Estimated by a model fitted to DFT

| Formula | Space group | System | Method | Migration barrier [eV] |
|---|---|---|---|---|
| Ni (nickel) | - | migration of the Y_Ni–Vac_Ni pair | surrogate r2SCAN meta-GGA | 1.49 |
| InGaAs2 | P-4m2 | Ti migration by the interstitial mechanism, ordered zinc-blende, charge +1 | ML-predicted HSE06 hybrid DFT | 1.04 |
| zinc-blende ZnS | F-43m, no. 216 | migration of the Hf_Zn–Vac_Zn pair, neutral charge state | estimated r2SCAN meta-GGA | 1.57 |
| bixbyite indium sesquioxide | Ia-3, no. 206 | Ag_i migration, 2+ charge state | ML-predicted r2SCAN meta-GGA | 1.23 |
| GaN (gallium(III) nitride) | - | Au_i migration, 1- charge state | ML-HSE06 hybrid DFT | 1 |
| fluorite-type calcium difluoride | Fm-3m, no. 225 | S_i migration, 2- charge state | surrogate r2SCAN meta-GGA | 0.92 |
| 3C-carborundum | F-43m, no. 216 | migration of the Sn_Si–Vac_Si pair, neutral charge state | ML-predicted r2SCAN meta-GGA | 5.62 |
| ZnSe | F-43m | C migration by the interstitial mechanism, zinc-blende, charge -2 | estimated HSE06 hybrid DFT | 1.14 |
| diamond-cubic carbon | Fd-3m, no. 227 | Hf_i migration, 4+ charge state | surrogate HSE06 hybrid DFT | 2.93 |
| bixbyite scandium(III) oxide | Ia-3, no. 206 | As_i migration, 3+ charge state | ML-r2SCAN meta-GGA | 1.85 |
| TiO2 | I41/amd | Re migration by the interstitial mechanism, anatase, charge +4 | ML-predicted HSE06 hybrid DFT | 1.99 |
| CdTe | F-43m | Ta migration by the interstitial mechanism, zinc-blende, charge +5 | ML-HSE06 hybrid DFT | 1.69 |
| zircon-type ZrSiO4 | I41/amd, no. 141 | N_i migration, 1- charge state | ML-HSE06 hybrid DFT | 1.48 |
| ZnO | P63mc | Se migration by the vacancy mechanism, wurtzite, on O's site, paired with a vacancy of O, charge 0 | surrogate HSE06 hybrid DFT | 2.9 |
| α-quartz silicon dioxide | P3221, no. 154 | I_i migration, 1- charge state | ML-estimated r2SCAN meta-GGA | 0.35 |
| α-quartz germanium oxide | P3121, no. 152 | Mn_i migration, 1+ charge state | ML-predicted r2SCAN meta-GGA | 0.27 |
| β-gallia | C2/m, no. 12 | Mn_i migration, neutral charge state | ML-r2SCAN meta-GGA | 0.07 |
| monoclinic hafnium dioxide | P21/c, no. 14 | interstitial vanadium diffusion, 2+ charge state | ML-predicted r2SCAN meta-GGA | 2.93 |
| zircon-type hafnium orthosilicate | I41/amd, no. 141 | Re_i migration, neutral charge state | ML-HSE06 hybrid DFT | 1.03 |
| ZnTe (zinc telluride) | - | Pd_i migration, neutral charge state | estimated HSE06 hybrid DFT | 0.33 |
| orthorhombic disilicon dinitride oxide | Cmc21, no. 36 | Se_i migration, 2- charge state | ML-HSE06 hybrid DFT | 0.9 |
| cuprite dicopper oxide | Pn-3m, no. 224 | Ni_i migration, 3+ charge state | estimated r2SCAN meta-GGA | 0.72 |
| SrTiO3 | I4/mcm | Ga migration by the interstitial mechanism, tetragonal, charge +1 | ML-estimated r2SCAN meta-GGA | 0.93 |
| hexagonal lanthanum(III) oxide | P-3m1, no. 164 | Si_i migration, 2+ charge state | ML-estimated HSE06 hybrid DFT | 1.51 |